Surrogate-model predictions

Calculations on a film of LuIr2(110) on chrome carbide (001) with surrogate r2SCAN+rVV10 yield a work of separation of 4.67 J/m². With surrogate r2SCAN+rVV10, we obtain for a film of iridium oxide (100) on strontium selenide (100) (remark: this method failed a lab check: work of separation) a work of separation of 0.99 J/m². With surrogate r2SCAN+rVV10, we obtain for Fm-3m PtIn2(111) on Pnnm NiSb2(010) a work of separation of 1.41 J/m². Calculations on the interface between gold(001) and niobium pentoxide (111) with surrogate r2SCAN+rVV10 (remark: this method failed a lab check: a work of adhesion's change between two substrates) yield a work of separation of 0.57 J/m². With surrogate r2SCAN+rVV10, we obtain for a film of titanium disilicide (010) [Cmcm] on CaTi2O4(001) a work of separation of 2.05 J/m². Calculations on a film of iron(110) on hexagonal carbon(0001) with surrogate r2SCAN+rVV10 yield a work of separation of 0.81 J/m². With surrogate r2SCAN+rVV10, we obtain for a film of zinc diselenide (100) on PtGeSe(010) a work of separation of 1.1 J/m². With surrogate r2SCAN+rVV10, we obtain for a film of ScPt3(100) on Cr3C(011) a work of separation of 4.61 J/m². Calculations on a film of titanium(10-11) on cadmium silicon arsenide (110) with surrogate r2SCAN+rVV10 (remark: this method failed a lab check: work of separation) yield a work of separation of 2.89 J/m². Calculations on F-43m ZnS(111)B on R-3m KErTe2(0001) with surrogate r2SCAN+rVV10 yield a work of separation of 0.6 J/m². Calculations on Pm-3m HoHg(110) on Pnma Ru2Si(100) with surrogate r2SCAN+rVV10 yield a work of separation of 3.58 J/m². Calculations on a film of MgMoN2(0001) on BaAgP(0001) with surrogate r2SCAN+rVV10 yield a work of separation of 0.61 J/m². Calculations on a film of titanium monosilicide (210) on yttrium oxyfluoride (0001) with surrogate r2SCAN+rVV10 (remark: this method failed a lab check: work of separation) yield a work of separation of 0.44 J/m². With surrogate r2SCAN+rVV10, we obtain for the interface between tungsten(110) and Sc-terminated scandium diboride (11−21) (remark: this method has passed no lab check, and failed one on pairs that react) a work of separation of 2.86 J/m². With surrogate r2SCAN+rVV10, we obtain for P-3m1 PtSe2(0001) on P4/mmm FePt(001) a work of separation of 2.06 J/m². With surrogate r2SCAN+rVV10, we obtain for a film of La2BiO2(103) on bcc tungsten(110) a work of separation of 1.99 J/m². Calculations on a film of SrAg5(0001) on thorium monotelluride (111) with surrogate r2SCAN+rVV10 yield a work of separation of 2.22 J/m². Calculations on Fm-3m Au(100) on R32 Ni3Se2(11-20) with surrogate r2SCAN+rVV10 yield a work of separation of 2.64 J/m². With surrogate r2SCAN+rVV10, we obtain for a film of tantalum monoboride (010) on aluminum(111) a work of separation of 3.98 J/m². Calculations on P4mm PbTiO3(100) on P-3m1 CaCd2P2(10-11) with surrogate r2SCAN+rVV10 yield a work of separation of 1.2 J/m². With surrogate r2SCAN+rVV10, we obtain for R-3m B6O(01-12) on Pna21 ZnSiN2(010) a work of separation of 3.79 J/m². With surrogate r2SCAN+rVV10, we obtain for a film of niobium(100) on lanthanum lutetium oxide (001) (remark: this method failed a lab check: work of separation) a work of separation of 2.29 J/m². Calculations on a film of titanium monosilicide (001) on strontium germanate (10-1) with surrogate r2SCAN+rVV10 (remark: this method failed a lab check: work of separation) yield a work of separation of 1.3 J/m². Calculations on a film of TmIn3(111) on copper indium telluride (103) with surrogate r2SCAN+rVV10 (remark: this method failed a lab check: work of separation) yield a work of separation of 1.11 J/m². With surrogate r2SCAN+rVV10, we obtain for P63/mmc Ta3AlC2(0001) on Pnma GeS(100) (remark: this method failed a lab check: work of separation) a work of separation of 2.72 J/m². With surrogate r2SCAN+rVV10, we obtain for Pnnm In4Se3(010) on Fm-3m NaBr(110) a work of separation of 0.29 J/m². With surrogate r2SCAN+rVV10, we obtain for a film of chromium tetraboride (101) on CZTS(100) (remark: this method failed a lab check: work of separation) a work of separation of 1.8 J/m². With surrogate r2SCAN+rVV10, we obtain for the interface between vanadium(110) and layered boron nitride-structured boron nitride (0001) (remark: this method failed its lab check) a work of separation of 1.14 J/m². With surrogate r2SCAN+rVV10, we obtain for a film of manganese antimonide (10-10) on Co2FeAl(111) a work of separation of 3.15 J/m². With surrogate r2SCAN+rVV10, we obtain for Na(110) on HfSiO4(100) (zircon structure) (remark: this method failed a lab check: a work of adhesion's change between two substrates) a work of separation of 0.68 J/m². With surrogate r2SCAN+rVV10, we obtain for the interface between platinum(001) and lead tungstate (101) (remark: this method failed a lab check: a work of adhesion's change between two substrates) a work of separation of 0.85 J/m². Calculations on a film of MgAu(100) on β-W(110) with surrogate r2SCAN+rVV10 yield a work of separation of 3.37 J/m².